Machine-learning estimates for possibly hypothetical materials (not simulated directly)

According to ML-r2SCAN+U, In2VBr4 in Pbam has a modulus of rigidity of 6.9 GPa.
At the ML-r2SCAN+U level, lithium zirconium oxide (Li2ZrO3) in P-1 shows a modulus of rigidity of 62 GPa.
At the ML-r2SCAN+rVV10 level, gallium bismide (GaBi) in P4/mmm shows a modulus of rigidity of 9.2 GPa.
At the ML-DFT-PBEsol level, Sc3Ti in P63/mmc shows a modulus of rigidity of 30.7 GPa.
At the ML-DFT-r2SCAN level, Te2Ru6SeS6O3 in P-1 shows a modulus of rigidity of 84 GPa.
According to ML-r2SCAN+rVV10, ScNb6O in C2/c has a modulus of rigidity of 55 GPa.
At the ML-DFT-r2SCAN level, YRu6As4 in P-6m2 shows a modulus of rigidity of 98 GPa.
At the ML-DFT-r2SCAN level, Sc2MgB2C in P-6m2 shows a modulus of rigidity of 92 GPa.